Ca$_{2}$InO$_{10}$SbZr (P$\bar{1}$)
functional: ML-r2SCAN+rVV10
hole effective mass: 6.0 m0

Os$_{3}$Hf/HfSiO$_{4}$ interface
functional: ML-r²SCAN
remark: a learned potential made the glass
rigid work of separation: 2.08 J/m²

PdReRh$_{4}$ (P$\bar{4}$m2)
functional: ML-r²SCAN
bulk modulus K: 283 GPa

Au$_{2}$Cu$_{5}$Ni$_{4}$ (C2/m)
functional: ML-r²SCAN
bare plasma frequency ω$_{pl}$: 4.61 eV

NaBaPSe4 (P21/m), (011) surface
functional: ML-r2SCAN+rVV10
IP: 4.94 eV

Ti5AlHg3 (P1)
functional: ML-r²SCAN
E$_{f}$: -0.15 eV atom⁻¹

CrSi$_{12}$V$_{11}$ (Cm)
functional: ML-r²SCAN
predicted electronic band gap: 0.00 eV

Mg$_{3}$N$_{3}$V (Cmcm)
functional: ML-HSE06
ε$_{∞}$: 7.52